# Machine-learning estimates for real and hypothetical materials

Crystal & Symmetry & Functional & Remark & Result \\
\hline
BaGa₂As₂ & P2/m & ML-DFT-r2SCAN & - & formation energy -0.80 eV per atom \\
amorphous SiO₂/HfO₂ gate stack with 75% Ti–25% Ca oxide dipole layer & - & ML-DFT-r2SCAN & a learned potential made the glass; this method failed a lab check; the HfO2 is largely crystalline & threshold shift -0.266 V \\
Ba₂Mn₂TiP₄ & P4₂/mcm & ML-r2SCAN+rVV10 & - & shear modulus 34.1 GPa \\
Na₂Pb₃HfS₆ & Pnma & ML-DFT-r2SCAN & - & hole mass 0.53 m_e \\
BaAgSb(0001)/SrTiO₃(100), fit 2 & - & ML-r2SCAN+rVV10 with HSE06 band edges & - & valence offset (film less substrate) 3.49 eV \\
cubic CuI(100)/tetragonal BaTiO₃(110) & - & ML-r2SCAN+rVV10 with HSE06 band edges & - & valence offset (film less substrate) 2.54 eV \\
HfRu(111)/NdN(100) interface & - & ML-r2SCAN+rVV10 with HSE06 band edges & this method failed a lab check; 4f levels left out & electron barrier -0.41 eV \\
Ti₀.₉Lu₀.₁O₁.₉₅ on top of ML WS₂ & - & ML-r2SCAN with hybrid band edges & a learned potential made the glass; this method failed a lab check & electron barrier 0.15 eV \\
LuSn–SiO₂ interface & - & ML-DFT-r2SCAN & a learned potential made the glass & unrelaxed work of separation 1.26 J/m² \\
Cs₆Li₃Ta₂SbTe₁₂ & Cc & ML-DFT-HSE06 & - & estimated band gap 1.33 eV \\
SrLaGa2Si & Imm2 & ML-DFT-r2SCAN & - & estimated band gap 0.00 eV \\
Be₂PdTa₄Se₁₂ & C2/m & ML-r2SCAN+rVV10 & - & bulk modulus 39.2 GPa \\